Estimated by a model fitted to DFT

## monoclinic hafnium oxide [P2_1/c, monoclinic], complex of yttrium at the hafnium position and phosphorus at the hafnium position (YHf–PHf)
surrogate DFT-HSE06 results
remark: shallow levels aren't counted
(+/0) donor level above the valence band: 0.58 eV